# ML estimates for known or invented materials (not calculations)

La3Sc4O3 (space group I-43m)
functional: ML-r2SCAN
ρ(300 K): 177 micro-ohm cm

Ge–Si–Se glass (6 at.% Ge, 15 at.% Si and 79 at.% Se)
functional: ML-r2SCAN
remark: a learned potential made the glass
zero-frequency dielectric constant: 6.8

Bi–Se glass (39 at.% Bi and 61 at.% Se)
functional: ML-r2SCAN+rVV10
remark: a learned potential made the glass
Young's modulus: 24 GPa

SmFe2Si2 (space group I4/mmm)
functional: ML-r2SCAN, quasi-harmonic to first order
direction-averaged linear expansion coefficient α_L(300 K) computed with the r2SCAN functional: 9 ×10⁻⁶ K⁻¹

Cs₃(NH₃)₄H₃ (space group I-43d, no. 220), nitrogen on the cesium site
functional: ML-DD-RSH-CAM
remark: further charges may be stable
trap level E_t − E_v (-/0): 5.7 eV

La₃Ge₉P₃N₂₀ (space group P4bm, no. 100)
functional: ML-r2SCAN
electronic contribution to the dielectric constant: 5.1

SrTc₂Ge₂ (space group Imma, no. 74)
functional: ML-r2SCAN
shear modulus: 51 GPa

junction between Al₀.₆₈₇₅Ga₀.₃₁₂₅As and In₀.₀₆₂₅Al₀.₉₃₇₅As₀.₉₃₇₅P₀.₀₆₂₅ (substrate: AlAs(001))
functional: ML-HSE06+SOC
remark: this method failed a lab check
barrier height for electrons going from Al₀.₆₈₇₅Ga₀.₃₁₂₅As to In₀.₀₆₂₅Al₀.₉₃₇₅As₀.₉₃₇₅P₀.₀₆₂₅: -0.2 eV

TiMoGa₆ (space group Cmmm, no. 65)
functional: ML-r2SCAN
bulk modulus B: 124 GPa

Bi (0001)/monolayer BiOCl junction
functional: ML-r2SCAN+rVV10 with HSE06 band edges
remark: this method failed a lab check
barrier height Φ_Bn: -0.2 eV

cubic In₂O₃ (110) covered by body-centered cubic Mo (110)
functional: ML-r2SCAN+rVV10
remark: this method failed a lab check
work of separation: 2.8 J/m^2

HfVSb (100) surface (space group I-43m, no. 217)
functional: ML-RPBE
RPBE adsorption energy of H: -0.9 eV

AlNi3VSe8 (space group R3m)
functional: ML-r2SCAN
plasma frequency: 1.5 eV

junction between In₀.₈₁₂₅Ga₀.₁₈₇₅As and In₀.₃₇₅Al₀.₆₂₅As₀.₈₇₅P₀.₁₂₅ (substrate: InP(001))
functional: ML-HSE06+SOC
remark: this method failed a lab check
barrier height for holes going from In₀.₈₁₂₅Ga₀.₁₈₇₅As to In₀.₃₇₅Al₀.₆₂₅As₀.₈₇₅P₀.₁₂₅: 0.4 eV

junction between GaSb and InAs₀.₁₂₅P₀.₈₇₅ (substrate: AlAs₀.₃₇₅Sb₀.₆₂₅(001))
functional: ML-HSE06+SOC
remark: this method failed a lab check
barrier height for electrons going from GaSb to InAs₀.₁₂₅P₀.₈₇₅: -0.6 eV

GeMo₆S₈ (space group R-3, no. 148)
functional: ML-r2SCAN
remark: without LO-TO splitting
highest optical phonon frequency at Γ: 405 cm^-1